Q: What does ML-r2SCAN meta-GGA give for a-SiO2/(Th,Ba)Ox/a-HfO2 (Th:Ba = 75:25 in the interlayer) (remark: a learned potential made the glass; this method failed a lab check; the HfO2 is largely crystalline)?
A: The threshold voltage shift ΔVth is -0.715 V.

Q: What does ML-r2SCAN meta-GGA give for a-SiO2/(Ca,V)Ox/a-HfO2 (Ca:V = 75:25 in the interlayer) (remark: a learned potential made the glass; this method failed a lab check; the HfO2 is largely crystalline)?
A: The threshold voltage shift ΔVth is -0.661 V.